# Values estimated by a neural network (not calculations)

When ZnNiGeO4 (P4122) (at 300 kelvin) is calculated with ML-r2SCAN+U, the isotope-pure lattice thermal conductivity (LTC) is 21.8 W/mK.
We ran ML-r2SCAN+U on Ga3AsO6 (Pc) (at 300 kelvin) and found that its isotope-pure lattice thermal conductivity (LTC) is 3.5 W/mK.